formula; space group; system; theory; remark; result
Co(10-10)/1L-SnS2 contact; -; -; ML-r²SCAN+rVV10; -; ideal work of separation (unrelaxed) 5.77 J/m²
KSnBrF6; P1; -; ML-HSE06 hybrid DFT; -; estimated E_g 4.35 eV
MgPd(111) [Pm-3m]/LiNbO2(0001) [P6_3/mmc] stack, fit 2; -; -; ML-r²SCAN+rVV10; this method failed a lab check; work of separation per unit area 1.11 J/m²
delafossite platinum cobaltate; -; oxygen vacancy migration, path: the easiest; ML-r²SCAN+U on a learned potential's paths; -; migration energy 4.51 eV
Na2Zn3S4 (sodium zinc sulfide); Fmmm; -; ML-r2SCAN meta-GGA; -; electron effective mass 0.261 m0
Na4PdIrO6 (sodium palladium iridium oxide); R3; -; ML-HSE06 hybrid DFT; -; estimated E_g 1.48 eV
BiAsO4 (bismuth arsenate); I4_1/amd; hydrogen interstitial (H_i); ML-r²SCAN with HSE06 band edges; further charges may be stable; donor level (+1/0) above E_v 3.32 eV
Ca8Al3Ag3Ge3 (calcium aluminum silver germanide); P-4m2; -; ML-r2SCAN meta-GGA; -; free-carrier plasma frequency 2.37 eV
Ca15Sm6ReIr6Pt2; R3m; -; ML-r2SCAN meta-GGA; -; intrinsic resistivity at 300 K 74 μΩ-cm
Ni5Ga3 on top of H-terminated diamond(100); -; -; ML-r²SCAN with HSE06 band edges; this method failed a lab check; electron barrier height 4.91 eV
NaLi3SiO4; I4_1/a; lithium antisite on the silicon site (Li_Si); ML-r²SCAN with HSE06 band edges; further charges may be stable; acceptor level (0/−1) above E_v 2.33 eV
bilayer BiOI; -; -; ML-r²SCAN+rVV10; this method failed a lab check; separation energy per unit area 0.270 J/m²
Na4Li6Pt5Br30 (sodium lithium platinum bromide); P-31m; -; ML-r²SCAN+rVV10; -; shear elastic modulus 9.4 GPa
Y12Pt35AuB24 (yttrium platinum gold boride); Cmmm; -; ML-r2SCAN meta-GGA; -; E_form -0.81 eV/atom
MnInAlSe4 (manganese indium aluminum selenide); I-4; -; ML-r²SCAN+rVV10 and PBEsol+U; -; optical dielectric constant 6.53
CsKSiS3 (1 0 0) surface; C2/m; -; ML-r²SCAN+rVV10; -; ionization energy 4.51 eV